Values estimated by a neural network for materials that may not exist (not simulated directly):

In₄Sn₃Bi₄Rh₃ (P2/c, monoclinic) / ML-r2SCAN meta-GGA / energy of formation -0.18 eV per atom
amorphous Si56Sr30La8Mg6 oxide / ML-r2SCAN meta-GGA (remark: a learned potential made the glass) / predicted gap with tail states 4.40 eV
Ca₂VO₄ (I4̄2d, tetragonal), Caᵢ defect, in the growth regime where the defect forms most readily / ML-r2SCAN with HSE06 band edges (remark: further charges may be stable) / formation energy with Fermi level in mid gap 2.22 eV
amorphous Al47Se43La10 oxynitride with 18% N / an ML model of a learned potential / density 3.92 g/cm³